Task: estimate the ML-DD-RSH-CAM result for O vacancy in SrAu2O4 (I41/a) (remark: further charges may be stable).
Answer: acceptor ionization energy (0/−) 2.97 eV

Q: What does ML-r2SCAN with HSE06 band edges give for Cl on O's site in Ac2LuBi3O12 (I4122) (remark: further charges may be stable)?
A: The acceptor ionization energy (0/−) is 2.03 eV.